Machine-learning estimates, not calculations

Nb3Te(110)/Au(110) junction / ML-estimated r2SCAN+rVV10 / work of separation: 4.2 J/m²
β-Co(111)/monoclinic Ga2O3(100) junction / ML-estimated r2SCAN+rVV10 (remark: this method failed a lab check: work of separation) / work of separation: 1.02 J/m²
Pm-3m NbO(100) on Fm-3m PbS(111) / ML-estimated r2SCAN+rVV10 (remark: this method failed a lab check: work of separation) / work of separation: 1.47 J/m²
Pbam Ru5Si3(110) on Im-3m Nb(110) / ML-estimated r2SCAN+rVV10 / work of separation: 4.88 J/m²
IrGe4(10-11)/NaI(100) junction / ML-estimated r2SCAN+rVV10 (remark: this method failed a lab check: work of separation) / work of separation: 0.37 J/m²
P63/mmc Na3P(0001) on F-43m BeS(110) / ML-estimated r2SCAN+rVV10 / work of separation: 0.32 J/m²
Fm-3m Ir(100) on P63/mcm Zr5Si3(10-10) / ML-estimated r2SCAN+rVV10 / work of separation: 6.22 J/m²
PdGe(011)/Ta2B(101) junction / ML-estimated r2SCAN+rVV10 / work of separation: 3.95 J/m²
TaSi2(0001)/RbTbSe2(0001) junction / ML-estimated r2SCAN+rVV10 (remark: this method failed a lab check: work of separation) / work of separation: 0.38 J/m²
LaOBr(001)/SrHfO3(010) junction / ML-estimated r2SCAN+rVV10 / work of separation: 0.52 J/m²
K3AuO(110)/Cs2TeCl6(110) junction / ML-estimated r2SCAN+rVV10 / work of separation: 0.32 J/m²
NiB(010)/InF3(01-12) junction / ML-estimated r2SCAN+rVV10 (remark: this method failed a lab check: work of separation) / work of separation: 0.57 J/m²
Ti6O(10-10)/V3Sb(100) junction / ML-estimated r2SCAN+rVV10 / work of separation: 4.48 J/m²
TiSe(10-10)/HfTe2(0001) junction / ML-estimated r2SCAN+rVV10 / work of separation: 0.31 J/m²
Y3Ge4(001)/Ir(110) junction / ML-estimated r2SCAN+rVV10 / work of separation: 4.24 J/m²
HfRu(111)/PdCoO2(0001) junction / ML-estimated r2SCAN+rVV10 / work of separation: 4.89 J/m²
I4/mmm NbPd3(001) on Fm-3m VN(100) / ML-estimated r2SCAN+rVV10 / work of separation: 2.84 J/m²
LiPd(0001)/A15 W(110) junction / ML-estimated r2SCAN+rVV10 / work of separation: 4.11 J/m²
Ag(100)/Sn(101) junction / ML-estimated r2SCAN+rVV10 / work of separation: 1.57 J/m²
Ir2P(111)/AuSn(0001) junction / ML-estimated r2SCAN+rVV10 / work of separation: 2.33 J/m²
Sc2C(01-11)/V3B2(100) junction / ML-estimated r2SCAN+rVV10 / work of separation: 3.41 J/m²
Fd-3m LaPt2(111) on P-3m1 Tm2O2S(0001) / ML-estimated r2SCAN+rVV10 (remark: this method failed a lab check: work of separation) / work of separation: 1.67 J/m²
Zr(0001)/BeO(0001)A junction / ML-estimated r2SCAN+rVV10 (remark: this method failed a lab check: work of separation) / work of separation: 2.14 J/m²
Pb(100)/Na2Te(111) junction / ML-estimated r2SCAN+rVV10 (remark: this method failed a lab check: work of separation) / work of separation: 0.32 J/m²
Cmcm YSi(010) on Fm-3m Ni(111) / ML-estimated r2SCAN+rVV10 / work of separation: 2.85 J/m²
AgSbF6(110)/IrSb3(110) junction / ML-estimated r2SCAN+rVV10 / work of separation: 0.72 J/m²
R-3m TlBiTe2(0001) on R-3c Al2O3(0001) / ML-estimated r2SCAN+rVV10 / work of separation: 0.68 J/m²
WB(001)/Nd2O3(01-11) junction / ML-estimated r2SCAN+rVV10 (remark: this method failed a lab check: work of separation) / work of separation: 1.47 J/m²
Ga(010) on top of OsO2(110) / ML-estimated r2SCAN+rVV10 (remark: this method has passed no lab check, and failed one on pairs that react) / work of separation: 2.39 J/m²
ZrGe(010)/Hf3Te2(001) junction / ML-estimated r2SCAN+rVV10 / work of separation: 0.87 J/m²
Fd-3m YNi2(111) on Im-3m Nb(110) / ML-estimated r2SCAN+rVV10 / work of separation: 3.22 J/m²
P63/mmc PtSb(10-10) on P4/nmm SrTiN2(001) / ML-estimated r2SCAN+rVV10 (remark: this method failed a lab check: work of separation) / work of separation: 0.69 J/m²